Calculated results with some random noise added

Compound; Space group; Case; Method; Remark; Result
monoclinic hafnium dioxide; #14; complex of a Ti substitutional on Hf and a Sn substitutional on Hf (Ti_Hf–Sn_Hf); approximate HSE; -; (+1/0) defect level above the top of the valence band 0.36 eV
monoclinic zirconium oxide; -; complex of a Ta substitutional on Zr and a Sc substitutional on Zr (Ta_Zr–Sc_Zr); approximate HSE; -; association energy (Sc_Zr (q = 0) + Ta_Zr (q = +1) -> (Sc_Zr–Ta_Zr) (q = +1), positive = bound) 0.08 eV
hexagonal gallium(III) nitride; -; complex of a N vacancy defect and a B substitutional on Ga (Vac_N–B_Ga); approximate HSE; -; association energy (E_F at the CBM, positive = bound) 1.16 eV
anatase (titania); -; complex of the H interstitial and a Nb substitutional on Ti (H_i–Nb_Ti); approximate HSE; -; association energy (neutral pair from neutral constituents, positive = bound) -0.35 eV
monoclinic gallia; -; complex of a S substitutional on O and a C substitutional on O (S_O–C_O); approximate HSE; at or just beyond a band edge in HSE06; (0/−2) defect level above the top of the valence band 3.89 eV
ordered Hf0.5Zr0.5O2; #7; complex of an O vacancy defect and a Ta substitutional on Hf (Vac_O–Ta_Hf), an ordered alloy; approximate HSE; some electrons of Ta_Hf(-3) may be the host's own; association energy (Ta_Hf (q = -3) + Vac_O (q = 0) -> (Ta_Hf–Vac_O) (q = -3), positive = bound) 1.39 eV
bixbyite yttrium(III) oxide; -; interstitial Pt (Pt_i) diffusion, neutral charge state; approximate HSE; -; migration barrier for 3D percolation 2.16 eV
c-boron monoarsenide; -; complex of a Si substitutional on As and a Si substitutional on As (Si_As–Si_As); approximate HSE; -; association energy (E_F at the CBM, positive = bound) -0.36 eV
α-quartz silicon dioxide; -; complex of a N substitutional on O and a F substitutional on O (N_O–F_O); approximate HSE; F_O–N_O(0) has rearranged away from the named sites; (0/−2) defect level above the top of the valence band 6.91 eV
α-aluminium oxide; #167; complex of the Cu interstitial and a La substitutional on Al (Cu_i–La_Al); approximate HSE; the host may rearrange around La_Al–Cu_i(-1); (+1/−1) defect level above the top of the valence band 6.69 eV
diamond cubic Si; Fd-3m; Au on Si's site next to Ge on Si's site; approximate HSE; -; (+1/0) defect level above the top of the valence band 0.06 eV
β-trisilicon tetranitride; -; complex of a Ti substitutional on Si and a Mg substitutional on Si (Ti_Si–Mg_Si); approximate HSE; the host may rearrange around Mg_Si–Ti_Si(+1); association energy (Mg_Si (q = 0) + Ti_Si (q = 0) + h⁺ -> (Mg_Si–Ti_Si) (q = +1), positive = bound) 0.9 eV
zinc-blende gallium(III) arsenide; -; diffusion of the Sc_Ga-Vac_Ga complex, 3- charge state; approximate r²SCAN; -; migration barrier for 3D percolation 1.7 eV
wurtzite AlN; P63mc; Hf on Al's site next to Zn on Al's site; approximate HSE; -; association energy (Hf_Al (q = +1) + Zn_Al (q = 0) -> (Hf_Al–Zn_Al) (q = +1), positive = bound) -0.02 eV